Machine-learning estimates, not calculations

{"compound": "CaTi₂O₄(001)/iridium oxide (100) junction", "method": "ML-predicted r²SCAN+rVV10", "W_sep [J m-2]": 3.17}
{"compound": "vanadium(110) coating on hafnium carbide (001)", "method": "ML-predicted r²SCAN+rVV10", "remark": "this method has passed no lab check, and failed one on pairs that react", "W_sep [J m-2]": 3.84}
{"compound": "ErMg(110)/chromium(111) junction", "method": "ML-predicted r²SCAN+rVV10", "W_sep [J m-2]": 2.79}
{"compound": "Pnma TlAgTe(100) on R-3m RbSmO2(10-14)", "method": "ML-predicted r²SCAN+rVV10", "W_sep [J m-2]": 0.57}
{"compound": "tantalum digermanide (101̄1)/LaZn(100) junction", "method": "ML-predicted r²SCAN+rVV10", "W_sep [J m-2]": 2.85}
{"compound": "cadmium telluride (111)A/La₂GeI₂(0001) junction", "method": "ML-predicted r²SCAN+rVV10", "W_sep [J m-2]": 0.23}
{"compound": "tungsten trioxide (001)/hexagonal gallium nitride (101̄0) junction", "method": "ML-predicted r²SCAN+rVV10", "W_sep [J m-2]": 0.83}
{"compound": "TiRu(111)/terbium oxytelluride (102) junction", "method": "ML-predicted r²SCAN+rVV10", "remark": "this method failed a lab check: work of separation", "W_sep [J m-2]": 2.1}